Estimated by a model fitted to DFT

Pmmn CuTe(001) on I4/mcm Zr2Si(101) was studied in ML-r2SCAN+rVV10, where its work of separation W_sep equals 1.48 J m-2.

Within ML-r2SCAN+rVV10, P4/mmm CuAu(101) on F-43m CdTe(110) (remark: this method failed a lab check: work of separation) is found to have a work of separation W_sep of 0.97 J m-2.

CuSe2(010) grown on CaZn2As2(0001) was studied in ML-r2SCAN+rVV10 (remark: this method failed a lab check: work of separation), where its work of separation W_sep equals 0.58 J m-2.

Within ML-r2SCAN+rVV10, Au(110) grown on hexagonal MoTe2(0001) (remark: this method failed a lab check: work of separation) is found to have a work of separation W_sep of 0.91 J m-2.

Within ML-r2SCAN+rVV10, Pna21 BiInO3(110) on I4/mmm Ba2SnO4(001) is found to have a work of separation W_sep of 0.83 J m-2.

Within ML-r2SCAN+rVV10, P63/mmc Ta3AlC2(0001) on P63mc ZnO(0001)B (remark: this method failed a lab check: work of separation) is found to have a work of separation W_sep of 4.06 J m-2.

BaPd(010) grown on rhombohedral CuAlO2(01-12) was studied in ML-r2SCAN+rVV10 (remark: this method failed a lab check: work of separation), where its work of separation W_sep equals 0.77 J m-2.

Zr9S2(001) grown on InI(010) was studied in ML-r2SCAN+rVV10 (remark: this method failed a lab check: work of separation), where its work of separation W_sep equals 1.97 J m-2.

Within ML-r2SCAN+rVV10, Er(0001) grown on ZnGeN2(100) (remark: this method failed a lab check: work of separation) is found to have a work of separation W_sep of 3.43 J m-2.

Ag2F(01-11) grown on PrCuS2(001) was studied in ML-r2SCAN+rVV10 (remark: this method failed a lab check: work of separation), where its work of separation W_sep equals 1.18 J m-2.

the orthorhombic perovskite-structured CaSnO3(001)/Co(0001) interface was studied in ML-r2SCAN+rVV10 (remark: this method failed a lab check: a work of adhesion's change between two substrates), where its work of separation W_sep equals 2.11 J m-2.

Within ML-r2SCAN+rVV10, TaNi2(001) grown on CsHgF3(100) (remark: this method failed a lab check: work of separation) is found to have a work of separation W_sep of 2.7 J m-2.